Machine-learning estimates, not calculations

orthorhombic germanium selenide (100)/half-Heusler DyNiSb(110) by estimated r²SCAN+rVV10 => work of separation 1.04 J/m²
hexagonal ruthenium(10-10)/hexagonal strontium(0001) by estimated r²SCAN+rVV10 => work of separation 2.73 J/m²
hexagonal zirconium(0001)/cubic Laves phase HfMo$_2$(110) by estimated r²SCAN+rVV10 => work of separation 4.24 J/m²
P6322 Ni3N(11-21) on P6/mmm MgB2(10-10) by estimated r²SCAN+rVV10 => work of separation 4.25 J/m²
perovskite gadolinium scandate (001)/cubic zinc aluminate (110) by estimated r²SCAN+rVV10 => work of separation 3.04 J/m²
bcc lithium(110)/cubic potassium chloride (100) by estimated r²SCAN+rVV10 (remark: this method failed a lab check: work of separation) => work of separation 0.2 J/m²
hexagonal tungsten mononitride (10-10)/orthorhombic chrome carbide (100) by estimated r²SCAN+rVV10 => work of separation 3.44 J/m²
P63/mmc Zr2InN(0001) on P6/mmm YCo5(0001) by estimated r²SCAN+rVV10 => work of separation 4.66 J/m²
Fm-3m Pt(111) on Pnma SrV2O6(001) by estimated r²SCAN+rVV10 (remark: this method failed a lab check: work of separation) => work of separation 1 J/m²
hexagonal magnesium(0001)/cubic SrTl(100) by estimated r²SCAN+rVV10 => work of separation 1.45 J/m²
orthorhombic copper monotelluride (001)/hexagonal zinc sulfide (10-10) [4H polytype] by estimated r²SCAN+rVV10 (remark: this method failed a lab check: work of separation) => work of separation 0.26 J/m²
beryllium(0001) on top of tellurium dioxide (101) (paratellurite type) by estimated r²SCAN+rVV10 (remark: this method failed a lab check: a work of adhesion's change between two substrates) => work of separation 0.96 J/m²
Ni(111) on Nb2O5(110) (B-type pentoxide structure) by estimated r²SCAN+rVV10 (remark: this method failed a lab check: a work of adhesion's change between two substrates) => work of separation 1.3 J/m²
tetragonal thorium oxysulfide (001)/tetragonal praseodymium oxychloride (001) by estimated r²SCAN+rVV10 => work of separation 0.98 J/m²
Pbcn Mo2C(111) on P2/c InNbO4(11-1) by estimated r²SCAN+rVV10 (remark: this method failed a lab check: work of separation) => work of separation 2.35 J/m²
β-KBiS$_2$(10-14)/monoclinic arsenic triselenide (010) by estimated r²SCAN+rVV10 => work of separation 0.35 J/m²
tetragonal Nb$_4$N$_5$(100)/orthorhombic Te$_2$SO$_7$(010) by estimated r²SCAN+rVV10 (remark: this method failed a lab check: work of separation) => work of separation 1.14 J/m²
lead(001) on top of beryllium oxide (10−10) (wurtzite type) by estimated r²SCAN+rVV10 (remark: this method failed a lab check: a work of adhesion's change between two substrates) => work of separation 0.37 J/m²
tetragonal AlInP$_2$(112) [zincblende (110)]/cubic zinc aluminate (110) by estimated r²SCAN+rVV10 => work of separation 1.51 J/m²
P63/mmc Ti2GaN(0001) on R-3m Bi2Se3(0001) by estimated r²SCAN+rVV10 (remark: this method failed a lab check: work of separation) => work of separation 2.94 J/m²
tetragonal V$_3$B$_2$(110)/fcc rhodium(111) by estimated r²SCAN+rVV10 => work of separation 6.04 J/m²
orthorhombic potassium triselenide (110)/trigonal selenium(10-10) by estimated r²SCAN+rVV10 => work of separation 0.27 J/m²
Fm-3m SrF2(110) on Cmc21 HfGeTe4(010) by estimated r²SCAN+rVV10 => work of separation 0.21 J/m²
fcc palladium(110)/cubic trimolybdenum silicide (100) by estimated r²SCAN+rVV10 => work of separation 4.92 J/m²